ML-DFT (r2SCAN) predicts that amorphous HfO2-Y2O3-MgO-GeO2 (molar ratio 70.5:13.6:9.1:6.8) (remark: a learned potential made the glass) has a static dielectric constant of 18.2.
ML-DFT (r2SCAN) predicts that the (102) surface of Mo5AuB2 (space group I4/mcm) has a work function of 4.46 eV.
ML-DFT (r2SCAN) predicts that tetragonal C17H20O2 (space group P-4) (T/K = 300) has an isotopically pure lattice thermal conductivity of 1.44 W/(m K).
ML-r2SCAN+U predicts that the (3 1 -1) monoclinic Co3O6Sc surface (space group C2/m) (from the bulk band edges) has an ionization potential of 6.21 eV.
ML-r2SCAN0 predicts that tetragonal Al4Ba11O16Y (space group I4/mmm) has a formation energy of -2.96 eV per atom.
ML-r2SCAN+rVV10 predicts that amorphous CaO-Ga2O3-WO3-In2O3 (molar ratio 48.8:14.4:26.2:10.6) (remark: a learned potential made the glass) has a Young's modulus of 72 GPa.
ML-r2SCAN+rVV10 predicts that Nb(110) on YB6(111) (calcium hexaboride structure) (remark: this method failed a lab check) has a work of separation of 3.39 J/m².
ML-r2SCAN+rVV10 gives CsRbLi2Th2S6 (space group Cmcm) a hole mass of 2.26 m_e.